Crystal; Symmetry; Case; Method; Remark; Result
CaMoO4; P2/c; Ca and Mo on each other's sites, charge: 0; ML-DFT (r2SCAN); -; defect formation energy E_form of a closely spaced antisite pair 4.9 eV
interface of Al0.1875Ga0.8125As0.8125P0.1875 with In0.5625Ga0.4375As0.125P0.875 on In0.625Al0.375P(110); -; -; ML-HSE06 + spin-orbit coupling; this method failed a lab check; E_c(second layer) - E_c(first layer) 0.0 eV
BaHgS2; I4/mcm; -; ML-DFT (r2SCAN); -; total (electronic + ionic) dielectric constant 17
monoclinic LaHfSbO5(1 0 0) slab; #3; -; ML-DFT (r2SCAN); -; ionization potential 5.6 eV
Bi; R-3m; dilute Rh solute; ML-r2SCAN+rVV10; -; heat of solution ΔH_sol from the pure element 1.2 eV
rhombohedral KSn2(AsO4)3; #148; -; ML-DFT (r2SCAN); -; valence-band hole effective mass 11 m_e
Mg4Al2Ga3; C2/m; -; ML-DFT (r2SCAN); -; intraband plasma frequency 7.1 eV
Y2HfAs3; P-3m1; -; ML-DFT (r2SCAN); -; shear modulus 65 GPa